Neural-network predictions for real and hypothetical materials (not simulated directly).

With ML-r2SCAN+rVV10 with HSE06 band edges, we obtain for a Ba substitutional on K in K3AlAs2 (P-1) (at the chemical potential limit most favorable to the defect) (remark: further charges may be stable) a formation energy (EF = Eg/2) of 0.03 eV.

Calculations on CaCu(AsO4)F (P1) with ML-r2SCAN+U yield a formation enthalpy of -2.12 eV/atom.

With ML-r2SCAN+rVV10, we obtain for the (150) face of Pa9Ta3TeSe8S3 (Cmcm) a workfunction of 3.42 eV.

With ML-r2SCAN, we obtain for the (11-22) face of AgWO3 (P63/mmc) a workfunction of 4.60 eV.

Calculations on Ac2NI3 (C2/m) with ML-HSE06 yield a predicted electronic band gap of 2.64 eV.

Calculations on the (010) face of CdHgAu16S12 (Pna21) with ML-r2SCAN yield a specific surface energy of 0.36 J m⁻².

With ML-r2SCAN and r2SCAN+rVV10, we obtain for KLuCl4 (Pbcn) a static relative permittivity of 5.74.

Calculations on V2FeC2 (I4/mmm) with ML-r2SCAN yield a shear modulus G of 145 GPa.

Calculations on the Pt2TlSe3 bilayer with ML-r2SCAN+rVV10 (remark: this method failed a lab check) yield a reversible work of separation per unit interface area of 0.478 J m⁻².

Calculations on La3Th3Si4 (Amm2) with ML-r2SCAN yield an intrinsic resistivity at 300 K of 139 micro-ohm cm.

Calculations on Te0.52W0.26Nb0.22O2.37 glass with ML-r2SCAN with HSE06's shift (remark: a learned potential made the glass; this method failed a lab check) yield a predicted Tauc-plot optical bandgap of 3.62 eV.

With ML-HSE06, we obtain for a N substitutional on O in GeMo2O8 (C2/c) (remark: further charges may be stable) a (+/0) donor level above the valence band of 1.35 eV.